Properties predicted by machine learning for possibly hypothetical materials:

Within ML-r²SCAN+rVV10, C₁₄H₁₀IN₃Pt (space group C2/c) is found to have an average electron effective mass of 4.4 m_0.